{"compound": "amorphous Sb-Se-Ba (34 at.% Se and 31 at.% Ba, balance Sb)", "method": "ML-r2SCAN+rVV10", "remark": "a learned potential made the glass", "ΔEf [eV/atom]": -1.00}
{"compound": "GaAs(110)/cubic C(100) heterojunction", "method": "ML-r2SCAN+rVV10 with HSE06 band edges", "VBM of the film relative to the substrate [eV]": 0.22}
{"compound": "AgPd3", "space_group": "P6_3/mmc", "method": "ML-r2SCAN meta-GGA", "G [GPa]": 42.6}
{"compound": "Al24Ni9Y4", "space_group": "P-1", "method": "ML-r2SCAN meta-GGA", "formation energy from the elements [eV/atom]": -0.59}
{"compound": "MgSi2SnAs4", "space_group": "Pca2_1", "method": "ML-r2SCAN meta-GGA", "static k value": 13.4}
{"compound": "YNaSe4", "space_group": "P4/nbm", "method": "ML-r2SCAN+rVV10", "B0 [GPa]": 47.1}
{"compound": "Sn2AgSr2", "space_group": "C2/m", "method": "ML-r2SCAN meta-GGA", "electrical resistivity at 300 K [micro-ohm cm]": 43.5}
{"compound": "(NO2)8(PClF5)(PF6)7", "space_group": "Amm2", "method": "ML-HSE06+D3", "formation energy from the elements [eV/atom]": -1.84}
{"compound": "ZrSiSe contact to BiOI monolayer", "method": "ML-r2SCAN+rVV10 with HSE06 band edges", "remark": "this method failed a lab check", "ΦBn [eV]": 0.11}
{"compound": "AlMg2NaSe4", "space_group": "Pmn2_1", "method": "ML-GW (G₀W₀@r2SCAN)", "predicted band gap Eg [eV]": 4.60}
{"compound": "CeRaN2", "space_group": "P6_3/mmc", "method": "ML-r2SCAN meta-GGA", "remark": "without LO-TO splitting", "highest phonon wavenumber at q = 0 (without LO–TO splitting) [cm-1]": 467}
{"compound": "Pm-3m Fe4N(110) on P63mc GaN(11-20)", "method": "ML-r2SCAN+rVV10", "remark": "this method failed a lab check", "work of separation W_sep [J m-2]": 2.59}